Surrogate-model predictions

Q: What does ML-r2SCAN+rVV10 give for fcc Cu(111) on tetragonal Mo₂N(101)?
A: The work of interfacial separation is 3.73 J m-2.

Q: What does ML-r2SCAN+rVV10 give for Pca21 PtGeSe(010) on Pnma Li3PO4(101)?
A: The work of interfacial separation is 0.32 J m-2.

Q: What does ML-r2SCAN+rVV10 give for hexagonal Cr₂AlC(0001) on cubic LaCd(111)?
A: The work of interfacial separation is 3.02 J m-2.

Q: What does ML-r2SCAN+rVV10 give for orthorhombic Ni₂Si(101) on zircon-type NbBO₄(110) (remark: this method failed a lab check: work of separation)?
A: The work of interfacial separation is 1.51 J m-2.

Task: estimate the ML-r2SCAN+rVV10 result for orthorhombic Mo₂C(010) on body-centered cubic Na(110).
Answer: work of interfacial separation 1.74 J m-2

Task: estimate the ML-r2SCAN+rVV10 result for P-Ti₃AlC(100) on cubic TaC(100).
Answer: work of interfacial separation 2.89 J m-2

Task: estimate the ML-r2SCAN+rVV10 result for Fm-3m Pd(111) on Fm-3m ErAs(100).
Answer: work of interfacial separation 2.81 J m-2

Task: estimate the ML-r2SCAN+rVV10 result for orthorhombic Sb₂Se₃(101) on orthorhombic perovskite KNbO₃(010).
Answer: work of interfacial separation 0.43 J m-2